Machine-learning estimates, not calculations

ML-predicted hybrid DFT (HSE06) gives a defect pair of a C substitutional on Hf and vanadium in an interstitial position in ferroelectric orthorhombic hafnium(IV) oxide a binding energy (positive if they attract) (Fermi level at mid-gap) of 1.88 eV.
ML-estimated hybrid DFT (HSE06) gives a N–Zn defect pair (N_O–Zn_Zr) in baddeleyite (zirconium(IV) oxide) a binding energy (positive if they attract) (N_O(+4) + Zn_Zr(-1) → N_O–Zn_Zr(+3)) of 3.43 eV.